Machine-learning estimates, not calculations

Ti5Te4(110) [I4/m]/Y2BiO2(101) [I4/mmm] interface
functional: ML-r2SCAN+rVV10
work of separation: 1.36 J/m²

P6222 NbGe2(0001) on P63/mmc PdTe(0001)
functional: ML-r2SCAN+rVV10
work of separation: 2.77 J/m²

ScS(100) [Fm-3m]/TaN(10-10) [P-6m2] interface
functional: ML-r2SCAN+rVV10
work of separation: 1.9 J/m²

HfMo2(111) [Fd-3m]/Cd(10-10) [P6_3/mmc] interface
functional: ML-r2SCAN+rVV10
work of separation: 3.32 J/m²

ErAs(100) [Fm-3m]/Ba3SnO(100) [Pm-3m] interface
functional: ML-r2SCAN+rVV10
work of separation: 1.12 J/m²

Pd3B(001) [Pnma]/Ti2GaC(0001) [P6_3/mmc] interface
functional: ML-r2SCAN+rVV10
work of separation: 4.4 J/m²

Pnma LaCrO3(110) on P63/mmc AgCoO2(0001)
functional: ML-r2SCAN+rVV10
work of separation: 1.53 J/m²

RbLaS2(10-14) [R-3m]/CaHI(001) [P4/nmm] interface
functional: ML-r2SCAN+rVV10
work of separation: 0.25 J/m²

Fm-3m LiH(100) on P42/mnm GeO2(100)
functional: ML-r2SCAN+rVV10
work of separation: 0.84 J/m²

CuMnAs(001) [P4/nmm]/Ho(10-10) [P6_3/mmc] interface
functional: ML-r2SCAN+rVV10
work of separation: 3.13 J/m²

HfO2(111) [P2_1/c]/TaON(111) [P2_1/c] interface
functional: ML-r2SCAN+rVV10
work of separation: 2.81 J/m²

Ti4O5(001) [I4/m]/ScB2(10-11) [P6/mmm] interface
functional: ML-r2SCAN+rVV10
work of separation: 2.76 J/m²

Fd-3m MgCu2(100) on P213 CoSi(100)
functional: ML-r2SCAN+rVV10
work of separation: 2.72 J/m²

NiSi2(110) [Fm-3m]/TaON(100) [P2_1/c] interface
functional: ML-r2SCAN+rVV10
remark: this method failed a lab check: work of separation
work of separation: 0.85 J/m²

Ba3P4(010) [Fdd2]/KH(110) [Fm-3m] interface
functional: ML-r2SCAN+rVV10
work of separation: 0.56 J/m²

SrIn2O4(001) [Pnma]/CaWO4(101) [I4_1/a] interface
functional: ML-r2SCAN+rVV10
work of separation: 1.07 J/m²